ML-r²SCAN gives orthorhombic Y2InSbO7 (Imma) a hole polaron mass of 3.4 m_e.

ML-r²SCAN predicts that Ni3Al (Pm-3m) has a zero point energy of 43 meV/atom.